Estimated by a model fitted to DFT

crystal, method, remark, result
orthorhombic Y3Ge5(010) covered by hexagonal Cr2AlC(0001), surrogate r2SCAN+rVV10, -, work per unit area to separate the interface into two free surfaces 3.3 J/m²
tetragonal NbPd3(112) covered by hexagonal WN(10-10), surrogate r2SCAN+rVV10, -, work per unit area to separate the interface into two free surfaces 2.3 J/m²
TaN(11-20) [P-62m] covered by cubic HoTe(100), surrogate r2SCAN+rVV10, -, work per unit area to separate the interface into two free surfaces 1.8 J/m²
hexagonal ZrB2(10-11) covered by hexagonal WC(10-10), surrogate r2SCAN+rVV10, -, work per unit area to separate the interface into two free surfaces 4.3 J/m²
hexagonal CdS(10-10) covered by cubic CsPbF3(100), surrogate r2SCAN+rVV10, -, work per unit area to separate the interface into two free surfaces 0.5 J/m²
Pnma NiSi(011) on P-62m Pd2Ge(10-10), surrogate r2SCAN+rVV10, -, work per unit area to separate the interface into two free surfaces 2.9 J/m²
Cd(0001) on Nb2C(01−11) (anti-CdI2 structure), surrogate r2SCAN+rVV10, "this method has passed no lab check, and failed one on pairs that react", reversible work per unit area to separate the interface into two free surfaces 2.1 J/m²
tetragonal BaMoO4(101) covered by hexagonal NbAu2(10-10), surrogate r2SCAN+rVV10, this method failed a lab check: work of separation, work per unit area to separate the interface into two free surfaces 1.4 J/m²